Estimates, from a fitted model

For each compound: ML-estimated mean atomic volume [Å³]; ML-estimated shear modulus [gigapascals]; ML-estimated formation enthalpy [eV atom⁻¹]; ML-estimated Debye temperature Θ_D [K]
barium tungsten nitride (Ba$_{3}$WN$_{4}$) (space group Pmn2$_{1}$, No. 31), 20.7 27.2 -1.05 234
LiFeC4H12, 8.05 11.3 -0.13 403
Mn3Se4, 20.8 20.2 -0.67 224
Sr2GeSe2S2, 26.8 19.4 -1.58 234
Sr2AuC (space group Cmcm), 25.4 21.2 -0.26 198
rubidium mercury thallium selenide (RbHgTlSe$_{3}$), 30.9 10.2 -0.57 126
B$_{2}$N$_{8}$S$_{7}$, 17.68 6.3 0.27 223
Br$_{4}$C$_{2}$O$_{4}$Se$_{3}$ (space group C2/c, No. 15), 22.7 6.1 -0.44 145
Cu$_{3}$NbS$_{3.59}$Se$_{0.41}$, 20.4 26.1 -0.70 288
holmium tantalum platinum oxide (Ho$_{3}$Ta$_{3}$PtO$_{14}$), 12.25 76 -3.14 397
ZnAgP3Se9, 24.4 12.7 -0.25 178
BaBiBrO$_{2}$, 22.8 19.1 -2.12 187
potassium europium aluminum phosphide (K$_{3}$Eu$_{3}$AlP$_{4}$), 28.5 18.1 -1.02 229
BC$_{3}$Li$_{3}$O$_{12}$, 11.38 16.3 -1.51 410
Ca$_{6}$Er$_{4}$O$_{30}$Te$_{8}$Ti, 15.47 31.7 -2.46 319
Nb2CoP2H8O14, 10.41 26.8 -1.85 411
Cu3GeH6Cl2O4N, 11.76 14.9 -0.91 296
Cs$_{3}$Ti$_{2}$Pt$_{9}$ intermetallic (space group P6$_{3}$/mmc, No. 194), 22.3 29.6 -0.48 153
OSTi, 14.86 46.4 -2.31 435
Ho3RhB7, 11.51 134 -0.74 574
FHSSn, 17.85 9.3 -1.01 178
ClIPb, 31.2 10.1 -0.92 121
Rb$_{2}$AgBi$_{0.75}$Sb$_{0.25}$Br$_{6}$, 35.1 8.3 -1.20 140
lithium zinc silicide (Li$_{8}$Zn$_{2}$Si$_{3}$), 15.67 33.5 -0.27 483
RuTe, 19.19 55 -0.25 277
Eu4Sb2O, 29.3 29.0 -1.78 210
BaH$_{4}$C$_{4}$N$_{6}$, 11.72 10.4 -0.16 276
nickel gold carbide (NiAuC$_{2}$), 11.66 58 0.34 311
manganese zinc oxide (Mn$_{3}$Zn$_{3}$O$_{8}$), 10.40 65 -1.91 494
As$_{2}$BaCu$_{2}$H$_{2}$O$_{9}$, 12.18 29.9 -1.57 347
B$_{3}$F$_{14}$Na$_{5}$, 12.13 11.4 -3.16 305
Gd$_{4}$K$_{3}$Te$_{15}$Tm$_{3}$Zn$_{3}$, 32.3 17.0 -1.36 164